Crystal & Symmetry & Case & Method & Remark & Result \\
\hline
amorphous Zn$_{0.42}$Si$_{0.34}$W$_{0.24}$O$_{1.82}$ & - & - & ML-r2SCAN+rVV10 & a learned potential made the glass & mass density ρ$_{m}$ 4.6 g/cc \\
GeS(100)/LiTa$_{3}$O$_{8}$(11$\bar{1}$) heterojunction & - & - & ML-r2SCAN+rVV10 with HSE06 band edges & - & VBO (film − the substrate) 3.8 eV \\
amorphous Si73H27 at 1.683 g/cm³ & - & - & ML-r2SCAN+rVV10 & a learned potential made the glass & modulus of elasticity 49 GPa \\
(01$\bar{1}$1)-oriented Sb$_{3}$SSe$_{2}$ surface & P$\bar{3}$m1 & - & ML-r2SCAN+rVV10 & - & work function Φ 4.4 eV \\
Rh-doped Mo at 700 K & - & - & ML-r2SCAN & - & segregation free energy at grain boundaries (ΔF$_{seg}$) -1.2 eV \\
KNa2Gd2Zn2F13 & P4 & - & ML-r2SCAN & - & electron effective mass 2.3 m₀ \\
NbRh on GaP(001) & - & - & ML-r2SCAN with HSE06 band edges & this method failed a lab check & n-type barrier height 1.1 eV \\
(331)-oriented vacancy-ordered double perovskite ZrCs$_{2}$Cl$_{6}$ surface & - & from the bulk band edges & ML-r2SCAN+rVV10 & - & IP 7.5 eV \\